formula	space group	functional	remark	predicted onset energy in excess of the band gap E_g [eV]
K2GaWO4(PO4)	Ibca	ML-r2SCAN shifted to the HSE06 gap	-	0.063
NaY14Sb7S33	P2_1	ML-r2SCAN shifted to the HSE06 gap + spin-orbit coupling	-	0.162
Th2Pt2GaBi	I-42d	ML-r2SCAN shifted to the HSE06 gap	-	0.180
Cs2LaTa6O3Cl15	P3	ML-r2SCAN+rVV10 shifted to the HSE06 gap	-	0.050
NiMo2O5	Cmcm	ML-r2SCAN+U shifted to the HSE06 gap	-	0.135
Ag2CoScF7	P4/mmm	ML-r2SCAN shifted to the HSE06 gap	-	1.107
ZrMn2F8	C2/m	ML-r2SCAN+rVV10 shifted to the HSE06 gap	-	0.186
CsKThPo2Cl8	P-1	ML-r2SCAN+rVV10 shifted to the HSE06 gap	-	0.104
Sc4ZrSi2O9F6	Cmcm	ML-r2SCAN shifted to the HSE06 gap	-	0.287
Bi4B6O15	C2/c	ML-r2SCAN shifted to the HSE06 gap + spin-orbit coupling	-	0.127
magnesium tin nitride	R-3m	ML-r2SCAN+rVV10 shifted to the HSE06 gap	-	0.222
Na2LiCuO2	P42/mnm	ML-r2SCAN shifted to the HSE06 gap	-	0.327
NaPbYS3	P21/m	ML-r2SCAN shifted to the HSE06 gap + spin-orbit coupling	-	0.294
AlTi(BO3)2	R-3	ML-r2SCAN shifted to the HSE06 gap	-	0.104
CaZnGeSe4	Ama2	ML-r2SCAN+rVV10 shifted to the HSE06 gap	-	0.655
Li6Mn2ON2S	R3m	ML-r2SCAN shifted to the HSE06 gap	-	0.181
LiTlP2H2O7	P-1	ML-r2SCAN shifted to the HSE06 gap	-	0.160
Na5UO6	C2/m	ML-r2SCAN shifted to the HSE06 gap	-	0.283
CaLuPuO6	C2/c	ML-r2SCAN shifted to the HSE06 gap	-	0.082
HoZr3Ti6Cr2O20	P-1	ML-r2SCAN+U shifted to the HSE06 gap	4f levels left out	0.087
Rb3NaZrO4	P2_1/c	ML-r2SCAN shifted to the HSE06 gap	-	0.551
Cd3Sb2O6	P-1	ML-r2SCAN shifted to the HSE06 gap	-	0.219
NaCoAsH	P63mc	ML-r2SCAN shifted to the HSE06 gap	-	0.387
Ca2ZnWO6	P2_1/c	ML-r2SCAN shifted to the HSE06 gap	-	0.175
Rb2MnV2O6Cl2	Cmm2	ML-r2SCAN+U shifted to the HSE06 gap	-	0.031
bismuth indate	Pnma	ML-r2SCAN shifted to the HSE06 gap + spin-orbit coupling	-	0.148
As16H16Te2	P2_1/c	ML-r2SCAN+rVV10 shifted to the HSE06 gap	-	0.172
Rb3TaTe4	I-43m	ML-r2SCAN+rVV10 shifted to the HSE06 gap	-	0.010
Cs2Rb2IrO4	Pmma	ML-r2SCAN+rVV10 shifted to the HSE06 gap	-	0.059
RbOsH2Br8	P-1	ML-r2SCAN+rVV10 shifted to the HSE06 gap	-	0.083
Cu2FeGaRh2O7	P-1	ML-r2SCAN+U shifted to the HSE06 gap	-	0.056
CuSbS3	Cc	ML-r2SCAN+rVV10 shifted to the HSE06 gap	-	0.116